Estimated by a model fitted to DFT

ML-estimated r2SCAN run on zinc-blende InP, 0 state of He atom at an interstitial site finished: diffusion barrier = 0.78 eV
ML-HSE06 run on Ge (Fd-3m), P hopping via vacancies, diamond-cubic, on Ge's site, paired with a vacancy of Ge, charge -2 finished: migration barrier = 1.22 eV
surrogate HSE06 run on SiC (F-43m), Fe_i carrying total charge +1, 3C finished: hopping barrier for long-range diffusion = 2.54 eV
ML-estimated r2SCAN run on BAs (F-43m), Cd_B-V_B pair carrying total charge -2, zinc-blende finished: migration barrier = 3.6 eV